Surrogate-model predictions for possibly hypothetical materials (not first-principles results)

ML-DFT-r2SCAN predicts that ZnSc₂S₄ (space group Fd-3m) has an ε_inf of 6.8.
ML-DFT-r2SCAN predicts that Bi₂CuHf₄S₁₁Cl (space group P2₁/m) has an estimated band gap of 1.0 eV.
ML-r2SCAN with HSE06 band edges gives Sr on Ag's site in AgBiTeCl2 (space group Cmcm) (remark: further charges may be stable) an E(+/0) - E_VBM of 1.5 eV.
ML-DFT-HSE06 gives Ca₄MgRh₃O₁₂ (space group Im-3m) an estimated band gap of 0.0 eV.
ML-r2SCAN with HSE06 band edges predicts that Th_La in La₂ThS₅ (space group Pnma) (remark: further charges may be stable) has an E(0/−) - E_VBM of 2.4 eV.
ML-DFT-r2SCAN predicts that SrCdZn₂O₄ (space group I2₁2₁2₁) has a directionally averaged lattice thermal conductivity κ_l at 300 K for a monoisotopic composition (Peierls–Boltzmann equation, r2SCAN) of 3.0 W/(m·K).
ML-DFT-r2SCAN predicts that Zr₄Nb₃Pb (space group Im-3m) has an incompressibility of 122 GPa.
ML-DFT-r2SCAN gives Zn9In3Ga2 (space group Immm) an incompressibility of 63 GPa.